Machine-learning estimates, not calculations

With ML-predicted r2SCAN+rVV10, we obtain for cubic Pt(111) on orthorhombic NdBO3(101) (remark: this method failed a lab check: work of separation) an interfacial work of separation of 1 J/m².